ML-r2SCAN gives the (100) tetragonal In$_{2}$TaSi$_{2}$ surface in P4/mbm a work function of 4.29 eV.
ML-r2SCAN gives tetragonal AgCaSb in I$\bar{4}$c2 a mean electron mass of 0.37 electron masses.
ML-HSE06 gives monoclinic ZnGeSiO$_{5}$ in P2$_{1}$/c an energy of formation of -2.10 eV per atom.
ML-r2SCAN gives Sr3ZnAl4O10 in Pca21 a mean electron mass of 0.45 electron masses.
ML-r2SCAN+rVV10 gives the (010) surface of SnGe3O4 in Pmn21 (from the bulk band edges) an ionization potential of 5.21 eV.
ML-HSE06 + SOC predicts that the AlGaSb (12.5% Al)–MgSeTe (18.75% Te) heterointerface, pseudomorphic on InP$_{0.8125}$Sb$_{0.1875}$(001) (remark: this method failed a lab check) has a hole barrier from the first layer into the second of 2.09 eV.
ML-r2SCAN+U and HSE06 predicts that triclinic NiCdZn$_{2}$VF$_{10}$ in P$\bar{1}$ has a static permittivity of 7.1.
ML-r2SCAN predicts that hexagonal Be$_{2}$Os$_{2}$Sr in P6$_{3}$22 has a plasma frequency of 3.36 eV.
ML-HSE06 predicts that orthorhombic Ti$_{3}$Mg$_{4}$Ba$_{2}$S$_{12}$ in C222$_{1}$ has an estimated band gap of 1.87 eV.
an ML model of a learned potential predicts that a-Si$_{0.83}$Y$_{0.12}$La$_{0.05}$O$_{0.958}$N$_{0.638}$ has a density of 3.22 g/cm³.
ML-r2SCAN+rVV10 predicts that amorphous Mg24Ga16Se46Te14 (remark: a learned potential made the glass) has a Young's modulus of 35.3 GPa.
ML-r2SCAN+rVV10 gives the TiN(001)/Ta$_{2}$O$_{5}$(111) interface (remark: this method failed a lab check) a work of separation of 1.27 J/m².
ML-RPBE gives the (001) tetragonal TlPd$_{6}$Nb surface in P4/mmm a surface energy of 0.93 J/m².
ML-r2SCAN+U and HSE06 predicts that orthorhombic WHo$_{3}$O$_{7}$ in C222$_{1}$ has a static permittivity of 27.2.
ML-r2SCAN+rVV10 gives monoclinic SrGeP$_{2}$O$_{8}$ in C2/m a shear modulus of 62 GPa.
ML-r2SCAN predicts that orthorhombic V$_{2}$NbTaO$_{10}$ in Pccn (remark: without LO-TO splitting) has a top optical phonon of 1086 cm⁻¹.
ML-r2SCAN+U predicts that orthorhombic CuRbF$_{4}$ in Cmmm has a bulk modulus of 33.6 GPa.
ML-r2SCAN gives the (100) surface of HfInSn2 in I-42m a surface energy of 0.81 J/m².
ML-r2SCAN predicts that TiIr/N-terminated diamond(110) has an interface energy of 4.40 J/m².
ML-r2SCANh predicts that triclinic Hg$_{2}$ZnHf$_{2}$Te$_{3}$S$_{4}$ in P1 has a static permittivity of 16.9.
ML-r2SCAN gives tetragonal In$_{5}$Y$_{4}$Sr in P4/mmm a bulk modulus of 53 GPa.
ML-r2SCAN+rVV10 predicts that a (110)-oriented ZnXe7I8Br56 surface in C2/m, no. 12 has a surface energy of 0.14 J/m².
ML-r2SCAN+rVV10 predicts that monoclinic InAsS$_{3}$ in P2$_{1}$/m (remark: without LO-TO splitting) has a top optical phonon of 349 cm⁻¹.
ML-r2SCAN with HSE06 band edges predicts that a missing yttrium atom (v(Y)) in CuYCaSeS2 in Cmcm, no. 63 (remark: further charges may be stable) has a transition level above valence band (0/-1) of 0.33 eV.
ML-HSE06 predicts that YTaCl8 in C2/c, no. 15 has an estimated band gap of 3.84 eV.
an ML model of a dielectric-dependent hybrid + SOC gives the KTa$_{0.5}$Nb$_{0.5}$O$_{3}$–LaAl$_{0.5}$In$_{0.5}$O$_{3}$ heterointerface, pseudomorphic on CaTiO$_{3}$(001) (remark: this method failed a lab check) a hole barrier from the first layer into the second of -0.05 eV.
ML-r2SCAN+rVV10 gives a-Sb$_{63}$Se$_{37}$ (remark: a learned potential made the glass) a density of 5.71 g/cm³.
ML-r2SCAN+rVV10 with HSE06 band edges predicts that selenium-site arsenic (AsSe) in triclinic K$_{2}$GeSe$_{3}$ in P$\bar{1}$ (remark: further charges may be stable) has a transition level above valence band (+1/0) of 0.82 eV.
ML-r2SCAN+rVV10 predicts that a-Si$_{0.89}$Zr$_{0.11}$O$_{1.769}$N$_{0.154}$ (remark: a learned potential made the glass) has a formation energy of -2.84 eV/atom.
ML-r2SCAN with hybrid band edges gives an amorphous AlO$_{0.33}$N$_{0.78}$ gate dielectric on 1L-MoSe$_{2}$ (remark: a learned potential made the glass; this method failed a lab check) an electron barrier of 1.25 eV.
ML-GW (G₀W₀@r2SCAN) gives tetragonal BiPSe$_{4}$ in P$\bar{4}$2c an estimated band gap of 1.90 eV.
ML-r2SCAN gives monoclinic TlNaS$_{3}$ in Cm (remark: without LO-TO splitting) a top optical phonon of 463 cm⁻¹.